Estimated by a model fitted to DFT

hexagonal YSi$_2$(10$\bar{1}$1)/ScPt$_3$(110) was studied in estimated r2SCAN+rVV10, where its work of separation equals 4.1 J/m².
Within estimated r2SCAN+rVV10, K(100)/Dy(10$\bar{1}$0) is found to have a work of separation of 0.59 J/m².
P63/mmc AuSn(0001) on Pm-3m LuMg(100) was studied in estimated r2SCAN+rVV10, where its work of separation equals 3.87 J/m².
Within estimated r2SCAN+rVV10, As(0001)/Sb$_2$Te$_2$Se(0001) (remark: this method failed a lab check: work of separation) is found to have a work of separation of 0.26 J/m².
Within estimated r2SCAN+rVV10, cubic La(111)/HoHg(111) is found to have a work of separation of 2.09 J/m².
YCu$_5$(0001)/InAs(110) was studied in estimated r2SCAN+rVV10 (remark: this method failed a lab check: work of separation), where its work of separation equals 1.78 J/m².
IrSi(011)/InPO$_4$(011) was studied in estimated r2SCAN+rVV10 (remark: this method failed a lab check: work of separation), where its work of separation equals 1.43 J/m².
Within estimated r2SCAN+rVV10, P63/mmc Nb4AlC3(0001) on Pmc21 AlGaN2(100) [wurtzite (11-20)] (remark: this method failed a lab check: work of separation) is found to have a work of separation of 3.01 J/m².
P6/mmm ZrB2(10-11) on Im-3m Cs(111) was studied in estimated r2SCAN+rVV10, where its work of separation equals 0.7 J/m².
Ir(111)/t-HfO$_2$(101) was studied in estimated r2SCAN+rVV10 (remark: this method failed a lab check: work of separation), where its work of separation equals 1.57 J/m².
Within estimated r2SCAN+rVV10, Pt$_6$Si$_5$(001)/LaSb(100) is found to have a work of separation of 1.95 J/m².
Within estimated r2SCAN+rVV10, Fm-3m Al(111) on Fd-3m Ti2C(111) is found to have a work of separation of 3.7 J/m².
SnO(001) with an Y(0001) overlayer was studied in estimated r2SCAN+rVV10 (remark: this method failed a lab check: a work of adhesion's change between two substrates), where its work of separation equals 1.08 J/m².
Within estimated r2SCAN+rVV10, Bi$_2$Te$_2$Se(0001)/RbSmS$_2$(0001) is found to have a work of separation of 0.24 J/m².
Within estimated r2SCAN+rVV10, Fm-3m PtIn2(111) on Fm-3m LaH2(110) is found to have a work of separation of 1.53 J/m².
Within estimated r2SCAN+rVV10, Ni$_3$N(10$\bar{1}$1)/CaAg(111) is found to have a work of separation of 2.81 J/m².
SnS$_2$(0001)/cubic GaN(111)B was studied in estimated r2SCAN+rVV10, where its work of separation equals 0.55 J/m².
Be(10$\bar{1}$1)/YNi$_2$(100) was studied in estimated r2SCAN+rVV10, where its work of separation equals 3.51 J/m².
Within estimated r2SCAN+rVV10, LaRh(010)/VTc(110) is found to have a work of separation of 3.01 J/m².
Within estimated r2SCAN+rVV10, Ni$_2$B(110)/t-HfO$_2$(100) (remark: this method failed a lab check: work of separation) is found to have a work of separation of 1.95 J/m².
Pm-3m TiRu(110) on C2/c Ta6S(10-1) was studied in estimated r2SCAN+rVV10, where its work of separation equals 4.06 J/m².
Within estimated r2SCAN+rVV10, Zn$_2$SnO$_4$(101) [spinel (111)]/Ge$_2$Sb$_2$Te$_5$(0001) is found to have a work of separation of 0.45 J/m².
Within estimated r2SCAN+rVV10, Ir$_3$Si$_4$(100)/Y$_2$Si$_2$O$_7$(110) (remark: this method failed a lab check: work of separation) is found to have a work of separation of 1.3 J/m².
Be(0001) on Ga-ended Ti2GaC(0001) (211 MAX structure) was studied in estimated r2SCAN+rVV10 (remark: this method has passed no lab check, and failed one on pairs that react), where its work of separation equals 2.47 J/m².
I-42m Cu2HgSiTe4(001) on P3121 Te(10-10) was studied in estimated r2SCAN+rVV10, where its work of separation equals 0.41 J/m².
YPtSb(100)/LaOBr(001) was studied in estimated r2SCAN+rVV10, where its work of separation equals 0.43 J/m².
Fd-3m HfMo2(111) on I4/mcm Hf2Ge(112) was studied in estimated r2SCAN+rVV10, where its work of separation equals 5.43 J/m².
Within estimated r2SCAN+rVV10, P4/mbm Nb3Si2(100) on Pnma MoGe2(100) is found to have a work of separation of 3.46 J/m².
Within estimated r2SCAN+rVV10, K(100)/Hf$_5$Te$_4$(110) is found to have a work of separation of 0.41 J/m².
Within estimated r2SCAN+rVV10, YPt$_3$(100)/tetragonal GeO$_2$(100) (remark: this method failed a lab check: work of separation) is found to have a work of separation of 1.63 J/m².
VTc(110)/Mo$_2$C(010) was studied in estimated r2SCAN+rVV10, where its work of separation equals 5.05 J/m².
TbAs(100)/MoSe$_2$(0001) was studied in estimated r2SCAN+rVV10 (remark: this method failed a lab check: work of separation), where its work of separation equals 0.42 J/m².